Neural-network predictions for possibly hypothetical materials (not simulated directly).

| Formula | Space group | Case | Theory | Remark | Result |
|---|---|---|---|---|---|
| Sm2FeGa3 | R-3m | neutral Fe vacancy, Fe-rich | ML-r²SCAN | - | defect formation enthalpy ΔH_f 0.5 eV |
| trigonal Cu2Pr2LaAsSe7 | #143 | - | ML-r²SCAN | without LO-TO splitting | top zone-centre optical mode 233 cm⁻¹ |
| rhombohedral NbCs2I6 (0001) | #148 | - | ML-r2SCAN+rVV10 | - | γ_surf 0.2 J/m^2 |
| orthorhombic Zn4Ce3Si4 | #71 | - | ML-r²SCAN | - | K_0 82 GPa |
| monoclinic WO3 | #14 | H interstitial | ML-HSE | further charges may be stable | (1+/0) CTL above the VBM 3.0 eV |
| cubic ScPt (110)/orthorhombic inverse perovskite Sr3SiO (100) interface | - | - | ML-r2SCAN+rVV10 with HSE06 band edges | this method failed a lab check | n-type Schottky barrier 0.6 eV |
| orthorhombic Rh6Mg5Y | #65 | neutral missing Y atom, Y-rich chemical potentials | ML-r²SCAN | - | defect formation enthalpy ΔH_f 4.9 eV |
| IrTa2S4 | C2/m | - | ML-HSE | - | predicted band-gap energy 0.0 eV |
| Ni2In on c-BN(001) | - | - | ML-r2SCAN with HSE06 band edges | this method failed a lab check | n-type Schottky barrier 3.4 eV |
| monoclinic TaNaO3 | #12 | - | ML-r²SCAN | - | clamped-ion permittivity ε_∞ computed with the r2SCAN functional 3.5 |
| orthorhombic Th3Eu2Si8N16 | #62 | - | ML-HSE | - | predicted band-gap energy 2.1 eV |
| cubic ordered Mg0.25Cd0.75Te | #215 | H interstitial | an ML model of the study of a defect (r2SCAN+rVV10, against HSE06's band edges) | further charges may be stable | E_f(defect) at E_F = (E_V + E_C)/2 for the most favorable chemical potentials 2.1 eV |